The numbers that follow are not calculations or measurements: all are machine-learned estimates of what the specified method would give. Some random noise has been added.

In the case of Si-ended V₃Si(111) coated with Ag(111), with F at a coverage of 1/3 ML at the boundary (remark: this method has passed no lab check, and failed one on pairs that react), the relaxed separation energy per unit area from surrogate r2SCAN+rVV10 is 0.9 J/m².
Result for PtCoO₂(011̄2) covered first with N at 11.6 atoms per nm² and then with Pd(001) (remark: not checked against measurements), surrogate r2SCAN meta-GGA level, relaxed separation work: 0.1 J/m².
Property: work of separation after relaxation; system: a layer of Sc(0001) on a substrate of TaN-ended Ta₂N(112̄1) with F at 0.45 monolayer coverage sandwiched between them (remark: this method has passed no lab check, and failed one on pairs that react); surrogate r2SCAN+rVV10 value: 2.9 J/m².
Here the relaxed film-substrate work of separation for the Ca(111)-on-Ti-ended Ti₂AlC(0001) interface carrying 1.2e15 atoms/cm² of C (remark: this method has passed no lab check, and failed one on pairs that react) is given by surrogate r2SCAN+rVV10 as 3.30 J/m².
